Estimated by a model fitted to DFT

Cu(110) (Fm-3m)/CaSb2O6(10-11) (P-31m) interface | surrogate r2SCAN+rVV10 (remark: this method failed a lab check: work of separation) | work of separation 1.49 J/m²
HoAs(100) (Fm-3m)/K2Te(111) (Fm-3m) interface | surrogate r2SCAN+rVV10 (remark: this method failed a lab check: work of separation) | work of separation 0.32 J/m²
Sb2Te(0001) (P-3m1)/YH2(111) (Fm-3m) interface | surrogate r2SCAN+rVV10 | work of separation 0.98 J/m²
ScPt3(100) (Pm-3m)/Pd4S(001) (P-42_1c) interface | surrogate r2SCAN+rVV10 | work of separation 3.77 J/m²